Estimates, from a fitted model

# ML-estimated volume per atom V₀ [Å³]; ML-estimated Debye θ [K]
Sr3Ge4Cu8 = 18.51 270
LaGa2Rh = 20.0 240
VMnPO6 = 11.55 460
C5H13O7S = 8.94 320
KAsH3O3F = 12.92 280
La1.4Sr0.72Ba0.08Ca0.8Mn2O7 [I4/mmm] = 12.49 460
Ge2Ti3P6O25 = 13.16 520
KCeEu2Mn2Se8 = 25.8 190